These calculated values have been blurred a little, so none is exact

We ran approximate HSE on a complex of substitutional B on the Si site and substitutional B on the Si site in HfSiO<sub>4</sub> (I4<sub>1</sub>/amd) and found that its binding energy E<sub>b</sub> for B<sub>Si</sub><sup>-</sup> + B<sub>Si</sub><sup>-</sup> → (B<sub>Si</sub>-B<sub>Si</sub>)<sup>2-</sup> (isolated defects minus complex) is 0.57 eV.
When a complex of substitutional Zr on the Al site and substitutional Hf on the Al site in α-Al<sub>2</sub>O<sub>3</sub> is calculated with approximate HSE, the binding energy E<sub>b</sub> for Hf<sub>Al</sub><sup>-</sup> + Zr<sub>Al</sub><sup>-</sup> → (Hf<sub>Al</sub>-Zr<sub>Al</sub>)<sup>2-</sup> (isolated defects minus complex) is 2.33 eV.
When a complex of substitutional F on the O site and substitutional F on the O site in α-quartz SiO<sub>2</sub> is calculated with approximate HSE, the binding energy E<sub>b</sub> for E<sub>F</sub> at the VBM (isolated defects minus complex) is -0.51 eV.
We ran approximate HSE on a complex of substitutional Ga on the Si site and a C-on-Si antisite in 4H-SiC (P6<sub>3</sub>mc) and found that its binding energy E<sub>b</sub> for neutral pair from neutral constituents (isolated defects minus complex) is 0.16 eV.
When a complex of substitutional Sr on the Hf site and substitutional Al on the Hf site in baddeleyite-type HfO<sub>2</sub> is calculated with approximate HSE (remark: the host may rearrange around Al_Hf–Sr_Hf(0); the host may rearrange around Sr_Hf(0)), the binding energy E<sub>b</sub> for Al<sub>Hf</sub><sup>0</sup> + Sr<sub>Hf</sub><sup>0</sup> → (Al<sub>Hf</sub>-Sr<sub>Hf</sub>)<sup>0</sup> (isolated defects minus complex) is 1.61 eV.
When a complex of substitutional Ta on the Hf site and substitutional Ga on the Hf site in ZrHfO<sub>4</sub> (Pc) (compositionally ordered alloy) is calculated with approximate HSE (remark: some electrons of Ga_Hf–Ta_Hf(-5) may be the host's own; Ga_Hf–Ta_Hf(-5) may not be converged; the host may rearrange around Ga_Hf–Ta_Hf(-5); some electrons of Ta_Hf(-3) may be the host's own), the binding energy E<sub>b</sub> for Ga<sub>Hf</sub><sup>2-</sup> + Ta<sub>Hf</sub><sup>3-</sup> → (Ga<sub>Hf</sub>-Ta<sub>Hf</sub>)<sup>5-</sup> (isolated defects minus complex) is -0.26 eV.
When Zn on Ga's site next to Zn on Ga's site in beta-Ga2O3 (C2/m) is calculated with approximate HSE, the binding energy E<sub>b</sub> for E<sub>F</sub> at midgap (isolated defects minus complex) is -0.31 eV.
We ran approximate HSE on C on O's site next to Mg on Zr's site in monoclinic ZrO2 (P21/c) (remark: the host may rearrange around C_O(+4)) and found that its binding energy E<sub>b</sub> for C<sub>O</sub><sup>4+</sup> + Mg<sub>Zr</sub><sup>2-</sup> → (C<sub>O</sub>-Mg<sub>Zr</sub>)<sup>2+</sup> (isolated defects minus complex) is 3.72 eV.
We ran approximate HSE on a complex of a substitutional Te impurity and a substitutional Sb impurity in Si and found that its binding energy E<sub>b</sub> for Sb<sub>Si</sub><sup>+</sup> + Te<sub>Si</sub><sup>+</sup> → (Sb<sub>Si</sub>-Te<sub>Si</sub>)<sup>2+</sup> (isolated defects minus complex) is -0.41 eV.
When a complex of an Al-site vacancy and substitutional Zr on the Al site in AlN is calculated with approximate HSE (remark: v_Al can rearrange into a lower defect), the binding energy E<sub>b</sub> for Zr<sub>Al</sub><sup>+</sup> + V<sub>Al</sub><sup>2-</sup> → (Zr<sub>Al</sub>-V<sub>Al</sub>)<sup>-</sup> (isolated defects minus complex) is 1.82 eV.
When N on As's site next to Se on As's site in zinc-blende GaAs (F-43m) is calculated with approximate HSE, the binding energy E<sub>b</sub> for N<sub>As</sub><sup>0</sup> + Se<sub>As</sub><sup>+</sup> → (N<sub>As</sub>-Se<sub>As</sub>)<sup>+</sup> (isolated defects minus complex) is 0.08 eV.
We ran approximate HSE on a complex of an Y-site vacancy and substitutional Zr on the Y site in cubic Y<sub>2</sub>O<sub>3</sub> and found that its binding energy E<sub>b</sub> for Zr<sub>Y</sub><sup>+</sup> + V<sub>Y</sub><sup>3-</sup> → (Zr<sub>Y</sub>-V<sub>Y</sub>)<sup>2-</sup> (isolated defects minus complex) is 1.13 eV.